Estimated by a model fitted to DFT

* h-BN, complex of the boron vacancy and a magnesium-on-boron substitution: ML-estimated HSE06 hybrid DFT binding energy (positive if they attract) (Mg_B(0) + v_B(-1) → Mg_B–v_B(-1)) 3.23 eV
* zinc-blende InP (F-43m), B on In's site next to Cd on In's site: surrogate HSE06 hybrid DFT binding energy (positive if they attract) (Fermi level at the valence band's top) 0.04 eV
* A-La2O3, complex of a titanium-on-lanthanum substitution and a gallium-on-lanthanum substitution: ML-estimated HSE06 hybrid DFT (remark: shallow levels aren't counted) transition level above valence band (+1/0) 3.96 eV
* 4H-SiC (P63mc), Ni on Si's site next to vanadium (V, which isn't a vacancy) on Si's site: ML-estimated HSE06 hybrid DFT (remark: shallow levels aren't counted) transition level above valence band (0/-1) 1.3 eV
* monoclinic HfO2 (P21/c), As on Hf's site next to W on Hf's site: ML-predicted HSE06 hybrid DFT binding energy (positive if they attract) (As_Hf(-3) + W_Hf(0) → As_Hf–W_Hf(-3)) 0.4 eV
* monoclinic ZrO2 (P21/c), As on Zr's site next to N on O's site: ML-estimated HSE06 hybrid DFT binding energy (positive if they attract) (Fermi level at the conduction band's bottom) -0.55 eV
* bixbyite In2O3, complex of an interstitial fluorine atom and a manganese-on-indium substitution: ML-estimated HSE06 hybrid DFT binding energy (positive if they attract) (Mn_In(+1) + F_i(-1) → Mn_In–F_i(0)) 0.62 eV
* alpha-quartz SiO2, complex of a calcium-on-silicon substitution and a calcium-on-silicon substitution: ML-estimated HSE06 hybrid DFT binding energy (positive if they attract) (Ca_Si(-1) + Ca_Si(-1) → Ca_Si–Ca_Si(-2)) 1.41 eV